Machine-learning estimates for real and hypothetical materials

## orthorhombic Ca2CuPdN2 in Pmmm
ML-r2SCAN results
resistivity ρ at 300 K: 8 μΩ·cm

## Cu3Ni4Ru2 in Pmn21
ML-r2SCAN results
resistivity ρ at 300 K: 22 μΩ·cm

## monoclinic PrInGaB in C2/m
ML-r2SCAN results
resistivity ρ at 300 K: 33 μΩ·cm

## orthorhombic SmPtP in Pnma
ML-r2SCAN results
resistivity ρ at 300 K: 68 μΩ·cm

## orthorhombic Sr3Al2Sn2 in Immm
ML-PBEsol with spin–orbit coupling results
resistivity ρ at 300 K: 66 μΩ·cm

## tetragonal Y2Pa3Ag2Te16 in P4/mcc
ML-r2SCAN results
resistivity ρ at 300 K: 71 μΩ·cm

## orthorhombic LaNi2CuZn2 in Cmmm
ML-r2SCAN results
resistivity ρ at 300 K: 18 μΩ·cm

## trigonal Ba6AgP2 in P-31m
ML-r2SCAN results
resistivity ρ at 300 K: 104 μΩ·cm